Estimates from a network trained on simulations.

## Sr3Al3In2 in No. 63
ML-r²SCAN results
ε_2 at 633 nm: 24.9

## LiRuAlSi in F-43m
ML-r²SCAN results
ε_2 at 633 nm: 7.7

## MoAu4Bi in No. 191
ML-r²SCAN results
ε_2 at 633 nm: 23.2

## ScPt6Ga4 in No. 225
ML-r²SCAN results
ε_2 at 633 nm: 17.6

## Zr2Ir2Zn in Immm
ML-r²SCAN results
ε_2 at 633 nm: 14.8

## Ca5Eu2TaZn5In in R-3m
ML-r²SCAN results
ε_2 at 633 nm: 14.0

## ordered Sr0.8Ca0.2Ag in No. 123
ML-r²SCAN results
ε_2 at 633 nm: 9.5

## Mn2CoN2 in No. 139
ML-r²SCAN results
ε_2 at 633 nm: 15.6

## Ba2Fe12CuAs7 in P312
ML-r²SCAN results
ε_2 at 633 nm: 16.2

## Ti2W2PtC3 in No. 194
ML-r²SCAN results
ε_2 at 633 nm: 24.2

## Tm2PdSi3 in P6/mmm
ML-r²SCAN results
ε_2 at 633 nm: 22.5

## Mg2Mo in No. 12
ML-r²SCAN results
ε_2 at 633 nm: 26.9

## ordered CaMg0.5Zn0.5Bi2 in No. 119
ML-r²SCAN+rVV10 results
ε_2 at 633 nm: 9.0

## BaSrIrSi in R3m
ML-r²SCAN+rVV10 results
ε_2 at 633 nm: 9.6

## Nb12MoTi3 in No. 160
ML-r²SCAN results
ε_2 at 633 nm: 23.6

## CrNi2Rh5 in No. 139
ML-r²SCAN results
ε_2 at 633 nm: 34.9

## Tm3Ag2Au in P-3m1
ML-r²SCAN results
ε_2 at 633 nm: 6.0

## ordered Ga0.8Al0.2 in No. 139
ML-r²SCAN results
ε_2 at 633 nm: 30.9

## Sr5Rh4Zn in No. 123
ML-r²SCAN results
ε_2 at 633 nm: 10.1

## CaPd2SiP in No. 107
ML-r²SCAN results
ε_2 at 633 nm: 11.0

## BaAuIn in P-62m
ML-r²SCAN results
ε_2 at 633 nm: 13.7

## LiNi2Ge in Fm-3m
ML-r²SCAN results
ε_2 at 633 nm: 11.7

## Nb4MoCr in P4/mmm
ML-r²SCAN results
ε_2 at 633 nm: 29.4

## Zr5Ni in No. 123
ML-r²SCAN results
ε_2 at 633 nm: 20.5